| Crystal | Symmetry | Functional | Result |
|---|---|---|---|
| CaDyO4B | P1, No. 1 | ML-DFT-HSE06 | electronic permittivity 3.11 |
| Gd2O2(SeO4) | C2/c | ML-HSE06, on the structure from r²SCAN | electronic permittivity 3.65 |
| copper(II) metaphosphate | C2/m, No. 12 | ML-DFT-HSE06 | electronic permittivity 2.82 |
| K2As3 | Fmmm, No. 69 | ML-r²SCAN and r²SCAN+rVV10 | electronic permittivity 5.94 |
| V2MgBa2O8 | P21/c, No. 14 | ML-DFT-r2SCAN | electronic permittivity 3.37 |
| TiSrN3 | C2/m, No. 12 | ML-DFT-r2SCAN | electronic permittivity by r2SCAN 8.2 |
| SmLiTe2 | R-3m, No. 166 | ML-DFT-r2SCAN | electronic permittivity by r2SCAN 7.67 |
| Ba3CoC3N3 | P63/m, No. 176 | ML-DFT-HSE06 | electronic permittivity 5.85 |
| Ca2LuBiTe5 | R3m | ML-DFT-HSE06 | electronic permittivity 9.3 |
| MgHgBr4 | R-3m | ML-DFT-HSE06 | electronic permittivity 3.74 |
| ThCa2Si2SeO10 | R-3m, No. 166 | ML-DFT-r2SCAN | electronic permittivity 3.73 |
| K2Ca2C3O9 | R3, No. 146 | ML-DFT-r2SCAN | electronic permittivity by r2SCAN 2.45 |
| Cu3K2F8 | C2/m, No. 12 | ML-r²SCAN and HSE06 | electronic permittivity 2.04 |
| Mo3O2S4 | P-6m2, No. 187 | ML-r²SCAN and r²SCAN+rVV10 | electronic permittivity 10.0 |
| V2SrO2F8 | P-1, No. 2 | ML-r²SCAN and r²SCAN+rVV10 | electronic permittivity 2.67 |
| VFr2As2Se9 | P21, No. 4 | ML-DFT-r2SCAN | electronic permittivity by r2SCAN 6.40 |
| RuBi4Br2 | I4/m | ML-DFT-HSE06 | electronic permittivity 9.8 |
| EuPSe3 | P21/c | ML-DFT-HSE06 | electronic permittivity 6.13 |
| KCoO2 | I-42d | ML-r²SCAN+U and HSE06 | electronic permittivity 4.15 |
| Bi3LuO6 | R-3, No. 148 | ML-DFT-r2SCAN | electronic permittivity 5.21 |
| ZnCaBaP2 | Cmc21, No. 36 | ML-DFT-HSE06 | electronic permittivity 8.3 |
| TaHfBiO6 | Pna21, No. 33 | ML-DFT-r2SCAN | electronic permittivity by r2SCAN 5.33 |
| Ti4O6(OK)4·K2O | C2/c | ML-DFT-r2SCAN | electronic permittivity by r2SCAN 2.96 |
| aluminium arsenate | I-4, No. 82 | ML-DFT-HSE06 | electronic permittivity 2.23 |
| Li4Be2Co6Pd9O31 | R-3m | ML-DFT-r2SCAN | electronic permittivity 7.44 |
| Ca3Sr5Si4 | Pm, No. 6 | ML-DFT-r2SCAN | electronic permittivity 12.4 |
| Zn8Ge4Si4AsP15 | P1, No. 1 | ML-DFT-r2SCAN | electronic permittivity by r2SCAN 10.0 |
| Lu2CaSr3O7 | P1, No. 1 | ML-r²SCAN0 | electronic permittivity 3.32 |
| Ca2Li2O3 | P31m, No. 157 | ML-DFT-r2SCAN | electronic permittivity by r2SCAN 3.28 |
| Sn2FeBaF8 | P-1, No. 2 | ML-r²SCAN+U and HSE06 | electronic permittivity 2.85 |
| CuKFr2F6 | Fm-3m, No. 225 | ML-DFT-HSE06 | electronic permittivity 2.50 |
| Ti3HfO8 | Cm, No. 8 | ML-DFT-r2SCAN | electronic permittivity 5.32 |